Estimated by a model fitted to DFT

formula	symmetry	system	functional	remark	result
polar orthorhombic HfO2	Pca21	defect pair of a Cu substitutional on Hf and a Sr substitutional on Hf	ML-estimated DFT-HSE06	shallow levels aren't counted	charge-state transition level (4−/5−) referenced to the VBM 3.34 eV
4H-SiC	P63mc	Sn on Si's site next to interstitial C	ML-estimated DFT-HSE06	shallow levels aren't counted	charge-state transition level (+/0) referenced to the VBM 1.65 eV